Machine-learning estimates, not calculations

Calculations on Fd-3m LaPt2(100) on P63/mmc Ru(10-10) with ML-r2SCAN+rVV10 yield an ideal work of separation of 3.7 J/m^2.

With ML-r2SCAN+rVV10, we obtain for cubic Ir2P(111)/cubic Ni3Ge(111) an ideal work of separation of 3.52 J/m^2.

Calculations on orthorhombic LaAsTe(001)/monoclinic TiS3(001) with ML-r2SCAN+rVV10 yield an ideal work of separation of 0.49 J/m^2.

Calculations on CuPd(110) on Nb2O5(100) (B-type pentoxide structure) with ML-r2SCAN+rVV10 (remark: this method failed a lab check: a work of adhesion's change between two substrates) yield an ideal work of separation of 1.08 J/m^2.

With ML-r2SCAN+rVV10, we obtain for tetragonal ZnF2(101)/cubic CsH(100) an ideal work of separation of 0.52 J/m^2.

With ML-r2SCAN+rVV10, we obtain for Fm-3m Co(111) on P-3m1 PdTe2(0001) an ideal work of separation of 2.03 J/m^2.

Calculations on TiAl(101) on Nb2O5(100) (B-type pentoxide structure) with ML-r2SCAN+rVV10 (remark: this method failed a lab check: a work of adhesion's change between two substrates) yield an ideal work of separation of 2.07 J/m^2.

Calculations on cubic LaSb(100)/hexagonal V2AlC(0001) with ML-r2SCAN+rVV10 yield an ideal work of separation of 2.45 J/m^2.

With ML-r2SCAN+rVV10, we obtain for tetragonal Sn(101)/cubic Si(100) (remark: this method failed a lab check: work of separation) an ideal work of separation of 1.51 J/m^2.

With ML-r2SCAN+rVV10, we obtain for tetragonal TaNi2(110)/tetragonal Cr5B3(001) an ideal work of separation of 5.37 J/m^2.

With ML-r2SCAN+rVV10, we obtain for cubic LuMg(110)/cubic Ir(100) an ideal work of separation of 5.39 J/m^2.

Calculations on P63/mmc Cr2AlC(10-10) on I4/mmm Pt2Si(112) with ML-r2SCAN+rVV10 yield an ideal work of separation of 2.19 J/m^2.

With ML-r2SCAN+rVV10, we obtain for hexagonal AgCoO2(10-10)/cubic ZnGa2O4(100) an ideal work of separation of 1.12 J/m^2.

With ML-r2SCAN+rVV10, we obtain for cubic Ag(110)/tetragonal TaP(101) an ideal work of separation of 1.98 J/m^2.

Calculations on tetragonal VNi3(001)/monoclinic ZnV2O6(10-1) with ML-r2SCAN+rVV10 (remark: this method failed a lab check: work of separation) yield an ideal work of separation of 2.75 J/m^2.

Calculations on Fm-3m Co2MnSi(110) on Pm-3m MgPd(110) with ML-r2SCAN+rVV10 yield an ideal work of separation of 3.12 J/m^2.

With ML-r2SCAN+rVV10, we obtain for P63/mmc Tb(0001) on P21/c Co2Al9(001) an ideal work of separation of 3.15 J/m^2.

Calculations on P42/mnm RuO2(100) on Fm-3m CaTe(100) with ML-r2SCAN+rVV10 (remark: this method failed a lab check: work of separation) yield an ideal work of separation of 1.25 J/m^2.

Calculations on orthorhombic Cu3Al(100)/orthorhombic TlAgTe(001) with ML-r2SCAN+rVV10 (remark: this method failed a lab check: work of separation) yield an ideal work of separation of 1.22 J/m^2.

Calculations on orthorhombic YGe3(001)/monoclinic SrAl4O7(110) with ML-r2SCAN+rVV10 (remark: this method failed a lab check: work of separation) yield an ideal work of separation of 1.62 J/m^2.

With ML-r2SCAN+rVV10, we obtain for orthorhombic HfSi(210)/tetragonal TiGa3(112) an ideal work of separation of 2.77 J/m^2.

Calculations on cubic Nb3Pt(110)/rhombohedral PtCoO2(0001) with ML-r2SCAN+rVV10 yield an ideal work of separation of 6.62 J/m^2.

Calculations on tetragonal WSi2(001)/hexagonal Ni3N(0001) with ML-r2SCAN+rVV10 yield an ideal work of separation of 5.01 J/m^2.

Calculations on orthorhombic Ag3Sn(100)/orthorhombic ZnCl2(110) with ML-r2SCAN+rVV10 (remark: this method failed a lab check: work of separation) yield an ideal work of separation of 0.49 J/m^2.

With ML-r2SCAN+rVV10, we obtain for a film of W(110) on Bi2O3(010) (remark: this method failed a lab check: a work of adhesion's change between two substrates) an ideal work of separation of 1.68 J/m^2.

With ML-r2SCAN+rVV10, we obtain for orthorhombic CsCuO(100)/orthorhombic BaBr2(100) an ideal work of separation of 0.42 J/m^2.

With ML-r2SCAN+rVV10, we obtain for hexagonal NbN(10-12)/cubic ZrIr3(100) an ideal work of separation of 5.22 J/m^2.

With ML-r2SCAN+rVV10, we obtain for orthorhombic Zr3AlN(021)/cubic LaPd3(110) an ideal work of separation of 3.82 J/m^2.

Calculations on Fd-3m Ge(110) on P2/c GdTaO4(001) with ML-r2SCAN+rVV10 yield an ideal work of separation of 0.67 J/m^2.

With ML-r2SCAN+rVV10, we obtain for cubic LiCl(100)/SiO2(001) (P4_12_12) an ideal work of separation of 1.24 J/m^2.

With ML-r2SCAN+rVV10, we obtain for hexagonal Ti5Si3(0001)/tetragonal Pa(101) an ideal work of separation of 3.41 J/m^2.

With ML-r2SCAN+rVV10, we obtain for P4/mmm TaRu(110) on Fm-3m KBr(110) (remark: this method failed a lab check: work of separation) an ideal work of separation of 0.65 J/m^2.